Surrogate-model predictions

Fm-3m ZrO2(110) on I41/a CaZnF4(001) by ML-estimated r2SCAN+rVV10 -> work of separation 1.26 J/m²
Al(111) in contact with CuAl2-type Ni2B(112) by ML-estimated r2SCAN+rVV10 (remark: this method has passed no lab check, and failed one on pairs that react) -> work of separation 4.05 J/m²
HfW2(111) (Fd-3m) deposited on PbO(100) (Pbcm) by ML-estimated r2SCAN+rVV10 (remark: this method failed a lab check: work of separation) -> work of separation 1.44 J/m²
Pm-3m CuAu3(111) on P63mc ZnO(0001)A by ML-estimated r2SCAN+rVV10 (remark: this method failed a lab check: work of separation) -> work of separation 1.49 J/m²
CsBr(110) (Pm-3m) deposited on Sr2SnS4(010) (Ama2) by ML-estimated r2SCAN+rVV10 -> work of separation 0.5 J/m²
HfS2(0001) (P-3m1) deposited on SrSe(100) (Fm-3m) by ML-estimated r2SCAN+rVV10 -> work of separation 0.32 J/m²
Fm-3m Cu(100) on P42/mnm CrO2(100) by ML-estimated r2SCAN+rVV10 -> work of separation 1.84 J/m²
Ag(111) (Fm-3m) deposited on Sr3SnO(110) (Pm-3m) by ML-estimated r2SCAN+rVV10 -> work of separation 0.98 J/m²
Y2C(0001) (R-3m) deposited on TiAl(001) (P4/mmm) by ML-estimated r2SCAN+rVV10 -> work of separation 2.72 J/m²
Hf3AlN(001) (Cmcm) deposited on BaAg5(11-21) (P6/mmm) by ML-estimated r2SCAN+rVV10 -> work of separation 2.34 J/m²
GeS(001) (Pnma) deposited on Li2CeP2(0001) (P-3m1) by ML-estimated r2SCAN+rVV10 -> work of separation 0.34 J/m²
SiGe(110) (F-43m) deposited on ZrSe3(001) (P21/m) by ML-estimated r2SCAN+rVV10 -> work of separation 0.5 J/m²
Mg(10-11) (P63/mmc) deposited on VP(10-10) (P63/mmc) by ML-estimated r2SCAN+rVV10 -> work of separation 1.96 J/m²
LaSe(100) (Fm-3m) deposited on NiMnSb(110) (F-43m) by ML-estimated r2SCAN+rVV10 -> work of separation 1.49 J/m²
Ta2N(0001) (P-31m) deposited on CoSi(111) (P213) by ML-estimated r2SCAN+rVV10 -> work of separation 5.34 J/m²
TaNi3(100) (Pmmn) deposited on CaPtF6(01-12) (R-3) by ML-estimated r2SCAN+rVV10 (remark: this method failed a lab check: work of separation) -> work of separation 1.78 J/m²
Hf(0001) in contact with rhombohedral perovskite-type LaAlO3(10−10) by ML-estimated r2SCAN+rVV10 (remark: this method failed a lab check: a work of adhesion's change between two substrates) -> work of separation 2.38 J/m²
Ir(001) in contact with FeSi-type CoSi(110) by ML-estimated r2SCAN+rVV10 (remark: this method has passed no lab check, and failed one on pairs that react) -> work of separation 4.52 J/m²
LaGa2(0001) (P6/mmm) deposited on Zr5Al3C(0001) (P63/mcm) by ML-estimated r2SCAN+rVV10 -> work of separation 2.98 J/m²
FePt(001) (P4/mmm) deposited on SrSn(001) (Cmcm) by ML-estimated r2SCAN+rVV10 -> work of separation 2.24 J/m²
Rh(111) in contact with Ti-terminated 211 MAX-type Ti2AlN(0001) by ML-estimated r2SCAN+rVV10 (remark: this method has passed no lab check, and failed one on pairs that react) -> work of separation 6.34 J/m²
Bi2O2Se(101) (I4/mmm) deposited on PbTi3O7(101) (P21/m) by ML-estimated r2SCAN+rVV10 -> work of separation 0.66 J/m²
YPt2(100) (Fd-3m) deposited on PrOBr(001) (P4/nmm) by ML-estimated r2SCAN+rVV10 (remark: this method failed a lab check: work of separation) -> work of separation 0.56 J/m²
YGe3(010) (Cmcm) deposited on Cd(0001) (P63/mmc) by ML-estimated r2SCAN+rVV10 -> work of separation 1.65 J/m²